Throughout this document, values are a machine-learned model's estimates of what the named functional would produce, not calculations or measurements. Some random noise has been added.

Note on RuAl(110) deposited over Cl at an areal density of 10.5 nm^-2 on Sr-ended orthorhombic perovskite-type SrHfO3(101) (remark: this method failed a lab check: a work of adhesion's change between two substrates): relaxed interfacial work of separation with ML-r2SCAN+rVV10 is about 0.91 J/m2.
Result for a single Ba atom replacing Ge next to a substitutional vanadium atom in germanium (remark: all defects neutral), ML-HSE06 level, defect-pair binding energy: 2.3 eV.
The ML-HSE06 trapping energy (energy released when the neutral cluster binds one more neutral interstitial) for a single Co interstitial bound to a vacancy decorated with one B on adjacent substitutional sites in Si is 4.35 eV.
The value we adopt for the ML-HSE06 binding energy (neutral pair relative to its separate neutral parts, positive if bound) of germanium with a single Nb interstitial sitting right next to a single Co atom replacing Ge is 2.6 eV.
ML-r2SCAN puts the minimum segregation energy (interface minus semiconductor interior, at the most favourable site) for substitutional Sb on the Si site at the plane of contact between Ga and Si(111) (remark: an idealized interface) at about -1.2 eV.
In the ML-HSE06 description of Hf substituting for Ti in the first coordination shell of interstitial Ti in rutile TiO2, the binding energy (separated minus paired, all defects neutral) is 0.6 eV.
The ML-r2SCAN data give the dopant segregation energy (positive if the dopant prefers the semiconductor interior to every interface site) for B substituting for Si at the interface that Si(110) forms with Au2Ga (remark: an idealized interface) as -0.5 eV.
At the ML-HSE06 level, the neutral-state binding energy for one Ni atom in an interstitial position in the first coordination shell of the N interstitial in Ge (Fd-3m) is 1.7 eV.
The short answer is that the ML-r2SCAN bulk-to-interface transfer energy (dopant energy at the best interface site minus that in the semiconductor) for an interface between ScRu (relaxed from COD 1523180) and Si(001) containing an interstitial Zn atom (remark: an idealized interface) is about -2.2 eV.
When the first-neighbour pair formed by the W interstitial and an interstitial Nb atom in SiGe (F-43m) is treated with ML-HSE06, the binding energy (drop in energy from two distant neutral defects to one neutral pair) is 1.0 eV.
Within ML-HSE06, the binding energy (drop in energy from two distant neutral defects to one neutral pair) for substitutional Sr in the first coordination shell of Se occupying one Ge site in germanium comes to about 2.5 eV.
Note that the ML-HSE06 binding energy (neutral pair relative to its separate neutral parts, positive if bound) for the 1NN complex of Ga occupying one W site with substitutional H on the Se site in bulk 2H-WSe2 is 1.6 eV.
In this work, the work of separation (relaxed separated slabs minus the joined interface, per unit area, with the impurity on its preferred side) for Rh(111) on monoclinic tungsten trioxide-type WO3(010) with 8.1 Mg atoms per square nanometre trapped beneath the film (remark: not checked against measurements) at the ML-r2SCAN level is 1.96 J/m2.
Q: What is the ML-r2SCAN segregation energy (energy change on moving the dopant from inside the semiconductor to its most stable interface site) for a single Se atom replacing Si at the buried interface of TaRh3 (relaxed from COD 1537859)-covered SiGe(001) (remark: an idealized interface)? A: -1.1 eV.
According to ML-r2SCAN, the relaxed work of separation (impurity left on the energetically preferred surface) for Mo5Si3(101) (W5Si3 structure) covered first with 7.7 atoms of F per square nanometre and then with NiAl(110) (remark: not checked against measurements) equals 0.8 J/m2.
Turning to the S_i defect placed at the Sb-on-Si(001) interface (remark: an idealized interface), the ML-r2SCAN segregation energy (final minus initial energy as the dopant leaves the semiconductor interior for the best interface site) amounts to -2.29 eV.
If ML-HSE06 is used for a complex of one P atom in place of a host W atom and the Ge_W substitutional defect at nearest-neighbour separation in monolayer WS2, the resulting pair binding strength (energy by which the neutral pair lies below its separate neutral constituents) is 1.8 eV.
